ML-r²SCAN predicts that Zn15SrS16 (space group Pmn21) (remark: without LO-TO splitting) has a highest zone-center phonon frequency of 360 cm-1.
ML-HSE06 with spin–orbit coupling predicts that the Hg0.375Cd0.1875Mg0.4375Se/AlxGa1−xSb (x = 0.0625) heterojunction on GaSb(110) (remark: this method failed a lab check) has an electron barrier from the first layer into the second of 0.71 eV.
ML-r2SCAN+rVV10 predicts that Sm3MnGaS7 (space group P3221) (at 300 K) has an isotopically pure lattice thermal conductivity of 1.64 W/(m K).
ML-r²SCAN predicts that TaRu on 3C-SiC(110) has an interface energy of 1.37 J/m².
ML-r²SCAN gives Br in hcp Co at 900 K a free energy of segregation to grain boundaries of -1.08 eV.
ML-HSE06+D3 predicts that Ag5I2Br3 (space group Cmcm) has an estimated band gap of 2.21 eV.
ML-r²SCAN predicts that Va_{Ga}^× in GaBa2RbSe4 (space group Pnma) (Ga-rich) has a formation energy of 3.92 eV.
ML-r²SCAN gives a pair of Ru_Sr and Sr_Ru antisite defects in tetragonal perovskite RuSrO3 (space group I4/mcm) (charge: 0) an energy to exchange two nearby atoms of 5.53 eV.
ML-r²SCAN gives the a-Al2O3–crystalline Hf3MoN4 interface (remark: a learned potential made the glass; this method failed a lab check) an effective work function of 4.98 eV.
ML-r2SCAN and HSE06 predicts that Fe2CrCa2SeS2O3 (space group Cmc21) has a static dielectric constant of 12.6.
ML-r²SCAN predicts that Va_{Sb}^× in Ir4GeSb3 (space group R3) (Sb-rich) has a formation energy of 1.76 eV.
ML-r²SCAN predicts that the (001) surface of Sr3B2O6 (space group I4/mmm) (from the bulk band edges) has an ionization energy of 4.27 eV.
ML-r²SCAN predicts that amorphous SiO2/HfO2 with an oxide layer of 50% Ag and 50% P (remark: a learned potential made the glass; this method failed a lab check; the HfO2 is largely crystalline) has a threshold shift of -0.855 V.
ML-r2SCAN+rVV10 predicts that I-42m Cu2CdSnTe4(001) on I4/mmm Sr3Ti2O7(001) (remark: this method failed a lab check) has a work of separation of 0.59 J/m².
ML-r²SCAN gives amorphous La95Ni5 oxide (remark: a learned potential made the glass) a static dielectric constant of 26.5.
ML-r2SCAN+U predicts that SnV5KO12 (space group Cmcm) has a shear modulus of 30.4 GPa.